Surrogate-model predictions for known or invented materials

* tetragonal V15Fe2Ru5 [P4/mmm]: ML-DFT-r2SCAN free-carrier plasma frequency 4.1 eV
* Al0.625Ga0.375As/GaAs heterojunction on a (001) In0.1875Al0.8125As substrate: ML-HSE06 with spin–orbit coupling (remark: this method failed a lab check) VBO (Al0.625Ga0.375As relative to GaAs) -0.4 eV
* tetragonal Ga4Ru3S [I-42m]: ML-r2SCAN+rVV10 estimated energy band gap 0.0 eV
* Zr2Ni2Pd [Immm]: ML-DFT-r2SCAN E_f -0.5 eV atom⁻¹
* ScPd3(100) (Pm-3m) on a SnO2(100) (P42/mnm) substrate, lattice match 4: ML-r2SCAN+rVV10 with HSE06 band edges (remark: this method failed a lab check) φ_Bn -0.5 eV
* tetragonal ordered Sc2Sb0.5P0.5 [P4/mmm]: ML-DFT-r2SCAN free-carrier plasma frequency 2.8 eV
* La4Rh3 on GaN(000-1): ML-r2SCAN with HSE06 band edges (remark: this method failed a lab check) φ_Bn 1.1 eV
* hexagonal Rb4BeTe2Se3S [P-6]: ML-DFT-r2SCAN r2SCAN high-frequency relative permittivity 4.5